Surrogate-model predictions

When tetragonal Na3PaF8 (110)/orthorhombic Sr2GeSe4 (100) is calculated with ML-predicted r2SCAN+rVV10, the work of separation (WoS) is 0.9 J/m^2. When tetragonal In (110)/tetragonal VNi3 (001) is calculated with ML-predicted r2SCAN+rVV10, the work of separation (WoS) is 2.8 J/m^2. We ran ML-predicted r2SCAN+rVV10 on cubic CoSi2 (110)/monoclinic BiO2 (100) (remark: this method failed a lab check: work of separation) and found that its work of separation (WoS) is 1.3 J/m^2. When cubic DyH2 (111)/cubic Rb2PbCl6 (111) is calculated with ML-predicted r2SCAN+rVV10 (remark: this method failed a lab check: work of separation), the work of separation (WoS) is 2 J/m^2. We ran ML-predicted r2SCAN+rVV10 on cubic NiSi2 (110)/tetragonal In (110) and found that its work of separation (WoS) is 1.2 J/m^2. When Fd-3m LuIr2(100) on P63mc InN(10-10) is calculated with ML-predicted r2SCAN+rVV10 (remark: this method failed a lab check: work of separation), the work of separation (WoS) is 2.7 J/m^2. We ran ML-predicted r2SCAN+rVV10 on tetragonal Mo2N (001)/orthorhombic ScSi (111) and found that its work of separation (WoS) is 3.1 J/m^2. We ran ML-predicted r2SCAN+rVV10 on tetragonal TmOI (001)/cubic ScNiBi (100) and found that its work of separation (WoS) is 0.7 J/m^2. When Mg (0001) on a Zr-terminated aluminium diboride-structured ZrB2 (0001) substrate is calculated with ML-predicted r2SCAN+rVV10 (remark: this method has passed no lab check, and failed one on pairs that react), the interfacial cleavage energy is 2.4 J/m^2. We ran ML-predicted r2SCAN+rVV10 on Sr (001) on a molybdenum disilicide-structured WSi2 (101) substrate (remark: this method has passed no lab check, and failed one on pairs that react) and found that its interfacial cleavage energy is 2.2 J/m^2. When cubic Ni3Si (110)/cubic TiRu (100) is calculated with ML-predicted r2SCAN+rVV10, the work of separation (WoS) is 5.2 J/m^2. When tetragonal TaAs (103)/cubic Rb2O (111) is calculated with ML-predicted r2SCAN+rVV10 (remark: this method failed a lab check: work of separation), the work of separation (WoS) is 0.5 J/m^2. When Fd-3m TiW(110) [bcc (110)] on Fm-3m Rh(110) is calculated with ML-predicted r2SCAN+rVV10, the work of separation (WoS) is 6.2 J/m^2. We ran ML-predicted r2SCAN+rVV10 on tetragonal Ba2ZnN2 (110)/rhombohedral Tl2O (0001) and found that its work of separation (WoS) is 0.5 J/m^2. When hexagonal ScB2 (10-11)/cubic Li2AgSb (100) is calculated with ML-predicted r2SCAN+rVV10 (remark: this method failed a lab check: work of separation), the work of separation (WoS) is 2 J/m^2. When P63/mmc Re(0001) on Imm2 SrSi6N8(100) is calculated with ML-predicted r2SCAN+rVV10 (remark: this method failed a lab check: work of separation), the work of separation (WoS) is 2.7 J/m^2. We ran ML-predicted r2SCAN+rVV10 on hexagonal Zr5Si3 (0001)/rhombohedral RbLuS2 (0001) (remark: this method failed a lab check: work of separation) and found that its work of separation (WoS) is 0.9 J/m^2. When Pt (001) on a rock salt-structured VC (001) substrate is calculated with ML-predicted r2SCAN+rVV10 (remark: this method has passed no lab check, and failed one on pairs that react), the interfacial cleavage energy is 3.2 J/m^2. When tetragonal Mo2B (001)/cubic TiTc (100) is calculated with ML-predicted r2SCAN+rVV10, the work of separation (WoS) is 5.5 J/m^2. When cubic TiN (100)/cubic VTc (111) is calculated with ML-predicted r2SCAN+rVV10, the work of separation (WoS) is 3 J/m^2. We ran ML-predicted r2SCAN+rVV10 on tetragonal MnPt (110)/hexagonal YSi2 (11-20) and found that its work of separation (WoS) is 3 J/m^2. When tetragonal HgI2 (001)/tetragonal PrSF (001) is calculated with ML-predicted r2SCAN+rVV10, the work of separation (WoS) is 0.2 J/m^2. When C2/c SnNb2O6(100) on Pnma LaRhO3(110) is calculated with ML-predicted r2SCAN+rVV10, the work of separation (WoS) is 1.5 J/m^2. When cubic TiIr3 (100)/cubic HoTl (111) is calculated with ML-predicted r2SCAN+rVV10, the work of separation (WoS) is 3.9 J/m^2. We ran ML-predicted r2SCAN+rVV10 on Ni (001) on a shcherbinaite-structured V2O5 (001) substrate (remark: this method failed a lab check: a work of adhesion's change between two substrates) and found that its interfacial cleavage energy is 1.3 J/m^2. When CuZn (110) on an Al-terminated 211 MAX-structured V2AlC (0001) substrate is calculated with ML-predicted r2SCAN+rVV10 (remark: this method has passed no lab check, and failed one on pairs that react), the interfacial cleavage energy is 2.9 J/m^2. When tetragonal Co2B (101)/cubic Ta (110) is calculated with ML-predicted r2SCAN+rVV10, the work of separation (WoS) is 5.1 J/m^2. We ran ML-predicted r2SCAN+rVV10 on tetragonal WSi2 (001)/cubic MgAu (111) and found that its work of separation (WoS) is 2.3 J/m^2. When Fm-3m Pt(100) on R-3 YI3(0001) is calculated with ML-predicted r2SCAN+rVV10 (remark: this method failed a lab check: work of separation), the work of separation (WoS) is 0.6 J/m^2. When Cmcm VB(010) on P-3m1 SrZn2P2(0001) is calculated with ML-predicted r2SCAN+rVV10 (remark: this method failed a lab check: work of separation), the work of separation (WoS) is 2.7 J/m^2. When R-3m RbSmS2(10-11) on R-3m RbErS2(10-11) is calculated with ML-predicted r2SCAN+rVV10, the work of separation (WoS) is 1.1 J/m^2. We ran ML-predicted r2SCAN+rVV10 on orthorhombic FeAl6 (001)/trigonal SrMg2N2 (0001) (remark: this method failed a lab check: work of separation) and found that its work of separation (WoS) is 2 J/m^2.